Approximate values from a learned model for real and hypothetical materials (not simulated directly).

At the ML-DFT (r2SCAN) level, NbP4HPt4 in Pmma shows a v$_l$ of 4.7 km s⁻¹.
According to ML-DFT (r2SCAN), Cs$_3$ZrTi$_3$C$_{16}$ in P$\bar{1}$, No. 2 has a v$_l$ of 5.7 km s⁻¹.
At the ML-DFT (r2SCAN) level, BaPt$_2$BiAs in P2$_1$/m, No. 11 shows a v$_l$ of 3.3 km s⁻¹.
According to ML-DFT (r2SCAN), Y$_2$Mg$_3$In$_3$ in R3m, No. 160 has a v$_l$ of 4.3 km s⁻¹.